Estimates for ideal, clean interfaces

hexagonal Ti (10-10)/trigonal SrMg2Bi2 (10-11) junction by surrogate r²SCAN+rVV10 (remark: this method failed a lab check: work of separation) -> work of separation 1.64 J/m²
Fm-3m LaMg3(110) on Pnma Cr3C(010) by surrogate r²SCAN+rVV10 -> work of separation 3.13 J/m²
tetragonal Mo2N (001)/orthorhombic NbB (001) junction by surrogate r²SCAN+rVV10 -> work of separation 4.2 J/m²
cubic YPd3 (111)/trigonal Pr2O2S (0001) junction by surrogate r²SCAN+rVV10 (remark: this method failed a lab check: work of separation) -> work of separation 1.33 J/m²
tetragonal SrS2 (001)/cubic TiPtSn (100) junction by surrogate r²SCAN+rVV10 -> work of separation 2.67 J/m²
cubic Co2FeAl (110)/cubic AlAs (110) junction by surrogate r²SCAN+rVV10 (remark: this method failed a lab check: work of separation) -> work of separation 2.26 J/m²
cubic YNiBi (110)/cubic FeSi (110) junction by surrogate r²SCAN+rVV10 -> work of separation 2.99 J/m²
tetragonal Pb2ZrTiO6 (100) [perovskite (110)]/cubic ZnGa2O4 (110) junction by surrogate r²SCAN+rVV10 -> work of separation 2.66 J/m²
orthorhombic Zr2Se (100)/trigonal PdTe2 (0001) junction by surrogate r²SCAN+rVV10 -> work of separation 1.5 J/m²
tetragonal TaP (101)/trigonal Sm2O2S (01-11) junction by surrogate r²SCAN+rVV10 (remark: this method failed a lab check: work of separation) -> work of separation 1.4 J/m²
Ta(110) on WO3(010) (monoclinic tungsten trioxide structure) by surrogate r²SCAN+rVV10 (remark: this method failed a lab check: a work of adhesion's change between two substrates) -> work of separation 2.9 J/m²
Pm-3n Nb3Te(111) on Cmcm ScSi(001) by surrogate r²SCAN+rVV10 -> work of separation 3.1 J/m²
Zr(0001) on SrMoO4(112) (scheelite structure) by surrogate r²SCAN+rVV10 (remark: this method failed a lab check: a work of adhesion's change between two substrates) -> work of separation 2.46 J/m²
Im-3m W(110) on Fm-3m Mg2Si(110) by surrogate r²SCAN+rVV10 (remark: this method failed a lab check: work of separation) -> work of separation 3.41 J/m²
monoclinic Ni3Sn4 (001)/rhombohedral Bi3Se4 (0001) junction by surrogate r²SCAN+rVV10 -> work of separation 1.18 J/m²
rhombohedral B13C2 (0001)/hexagonal LaGa2 (0001) junction by surrogate r²SCAN+rVV10 -> work of separation 3 J/m²